Machine-learning estimates, not calculations

[ML-predicted DFT-HSE06] HfO2 (Pca21), C on Hf's site next to Ni on Hf's site: binding energy (positive if they attract) (Fermi level at mid-gap) = 0.75 eV
[ML-estimated DFT-HSE06] 4H-silicon carbide, S substitutional on Si adjacent to a P substitutional on C: binding energy (positive if they attract) (between neutral defects) = 1.12 eV